compound, functional, minimum interfacial distance [angstrom]
orthorhombic SrSn (010) on top of orthorhombic Si2N2O (110), ML-r2SCAN+rVV10, 2.41
cubic Nb3Pt (100) on top of cubic AlAs (111)A, ML-r2SCAN+rVV10, 2.53
tetragonal CdGeAs2 (110) on top of cubic AlAs (110), ML-r2SCAN+rVV10, 2.42
tetragonal TiAl (001) on top of orthorhombic Pd3Te2 (110), ML-r2SCAN+rVV10, 2.54
P63mc MoN(10-10) on Pnma AsF3(010), ML-r2SCAN+rVV10, 2.10
cubic AgBr (100) on top of monoclinic Pd7Se2 (001), ML-r2SCAN+rVV10, 2.58
monoclinic MoO2 (10-1) on top of orthorhombic ZrGe2 (021), ML-r2SCAN+rVV10, 1.89
cubic LuPd (100) on top of monoclinic ZrO2 (110), ML-r2SCAN+rVV10, 2.16
trigonal Ag2F (10-10) on top of hexagonal NbSi2 (0001), ML-r2SCAN+rVV10, 1.82
rhombohedral CdCN2 (11-20) on top of hexagonal InGaO3 (0001), ML-r2SCAN+rVV10, 1.98
Fm-3m Au(100) on P42/mnm MgH2(100), ML-r2SCAN+rVV10, 1.75
hexagonal Mo2GaC (0001) on top of rhombohedral RbLaSe2 (10-14), ML-r2SCAN+rVV10, 2.59
R-3 MnTiO3(0001) on Fm-3m Mg2Ge(111), ML-r2SCAN+rVV10, 2.06
hexagonal AlN (11-20) on top of hexagonal MoSe2 (0001), ML-r2SCAN+rVV10, 2.98
cubic NiAl (110) on top of c-BN (110), ML-r2SCAN+rVV10, 1.94
fcc Au (111) on top of tetragonal Si3Ge (110) [diamond structure (100)], ML-r2SCAN+rVV10, 2.41